Values estimated by a neural network for possibly hypothetical materials (not simulated directly).

formula, method, remark, result
InAs0.375P0.3125Sb0.3125/AlSb on InAs(110), ML-HSE06 + spin-orbit coupling, this method failed a lab check, valence band step from AlSb to InAs0.375P0.3125Sb0.3125 0.01 eV
germanium/AlP0.5Sb0.5 heterojunction on GaAs(001), ML-HSE06 + spin-orbit coupling, this method failed a lab check, valence band step from AlP0.5Sb0.5 to Ge 0.63 eV
Mg0.25Zn0.75O/gallium nitride heterojunction on GaN(10−10), ML-HSE06 + spin-orbit coupling, this method failed a lab check, valence band step from GaN to Mg0.25Zn0.75O -0.16 eV
indium arsenide/In0.1875Ga0.8125As0.75Sb0.25 heterojunction on GaSb(001), ML-HSE06 + spin-orbit coupling, this method failed a lab check, valence band step from In0.1875Ga0.8125As0.75Sb0.25 to InAs -0.38 eV